Machine-learning estimates, not calculations

[ML-predicted HSE] monoclinic zirconium(IV) oxide (P21/c, No. 14), zirconium self-interstitial neighboring oxygen-site nitrogen (Zr_i–N_O): binding energy for N_O^-1 + Zr_i^+1 → (N_O-Zr_i)^0 (energy released on pairing) = 0.63 eV
[estimated HSE] m-hafnium(IV) oxide, copper interstitial neighboring hafnium-site tungsten (Cu_i–W_Hf): binding energy for W_Hf^+2 + Cu_i^+1 → (W_Hf-Cu_i)^+3 (energy released on pairing) = -0.03 eV
[ML-HSE] theta-aluminum(III) oxide, oxygen vacancy neighboring aluminum-site boron (V_O–B_Al) (remark: shallow levels aren't counted): trap level Et − Ev (+2/0) = 3.83 eV
[ML-estimated r²SCAN] SiC (P63mc), Mn migration by the interstitial mechanism, 4H, charge 0: migration barrier = 2.42 eV